Estimated by a model fitted to DFT

Calculations on the V_Zr defect immediately neighbouring the N-on-O substitution in monoclinic ZrO2 (P21/c) with ML-HSE06 (remark: shallow levels aren't counted) yield a +4/+3 ionization level above the VBM of 0.42 eV.
With estimated HSE06, we obtain for Sb on the Al sublattice as a nearest neighbour of Y substituting for Al in wurtzite AlN (remark: shallow levels aren't counted) a -1/-2 level relative to the VBM of 5.29 eV.
Calculations on In on Si's site next to interstitial N in c-Si with surrogate HSE06 (remark: shallow levels aren't counted) yield a 0/-1 level, VBM-referenced of 1.12 eV.
Calculations on a Ta_Hf substitution beside Ni substituting for Hf in monoclinic HfO2 with ML-HSE06 (remark: shallow levels aren't counted) yield a ε(-1/-2) above the valence band maximum of 4.84 eV.